## orthorhombic FeP2(010)/cubic MgAl2O4(110) heterostructure
ML-r²SCAN+rVV10 with HSE06 band edges results
valence offset (film less substrate): 2.7 eV

## monoclinic MgWO4(110)/cubic CaO(100) heterostructure
ML-r²SCAN+rVV10 with HSE06 band edges results
valence offset (film less substrate): -2.0 eV

## cubic Xe(111)/cubic ScNiBi(110) heterostructure
ML-r²SCAN+rVV10 with HSE06 band edges results
valence offset (film less substrate): -5.1 eV

## cubic Ge(110)/orthorhombic SrBi2Ta2O9(100) heterostructure
ML-r²SCAN+rVV10 with HSE06 band edges results
valence offset (film less substrate): 3.2 eV

## Pnnm PtO2(100) on R-3m LiRhO2(10-14)
ML-r²SCAN+rVV10 with HSE06 band edges results
valence offset (film less substrate): 0.1 eV

## tetragonal ZnF2(110)/α-GaGeTe(0001) heterostructure
ML-r²SCAN+rVV10 with HSE06 band edges results
valence offset (film less substrate): -5.4 eV

## rocksaline MgMoN2(10-12)/rhombohedral CuInO2(01-12) heterostructure
ML-r²SCAN+rVV10 with HSE06 band edges results
valence offset (film less substrate): 1.3 eV

## monoclinic Ga2O3(100)/monoclinic ZrSe3(001) heterostructure
ML-r²SCAN+rVV10 with HSE06 band edges results
valence offset (film less substrate): -2.0 eV

## hexagonal BeO(10-10)/rhombohedral MgAl2Se4(0001) heterostructure
ML-r²SCAN+rVV10 with HSE06 band edges results
valence offset (film less substrate): -3.1 eV

## orthorhombic LaGaO3(001)/cubic GaAs(111)B heterostructure
ML-r²SCAN+rVV10 with HSE06 band edges results
valence offset (film less substrate): -3.2 eV

## cubic Li2Te(111)/tetragonal K2HgO2(001) heterostructure
ML-r²SCAN+rVV10 with HSE06 band edges results
valence offset (film less substrate): 1.7 eV

## P21/c Sr2B2O5(001) on C2/c BiVO4(11-1), fit 2
ML-r²SCAN+rVV10 with HSE06 band edges results
valence offset (film less substrate): -0.5 eV

## β-Ba2TiO4(10-1)/tetragonal MgF2(100) heterostructure
ML-r²SCAN+rVV10 with HSE06 band edges results
valence offset (film less substrate): 3.5 eV

## hexagonal LiO(10-10)/monoclinic CuNbO3(110) heterostructure
ML-r²SCAN+rVV10 with HSE06 band edges results
valence offset (film less substrate): 0.1 eV

## rhombohedral ZnPdF6(01-12)/orthorhombic ZnSb(001) heterostructure
ML-r²SCAN+rVV10 with HSE06 band edges results
valence offset (film less substrate): -3.2 eV

## trigonal Pr2O2Se(01-11)/tetragonal CuGaS2(110) heterostructure
ML-r²SCAN+rVV10 with HSE06 band edges results
remark: 4f levels left out
valence offset (film less substrate): -0.3 eV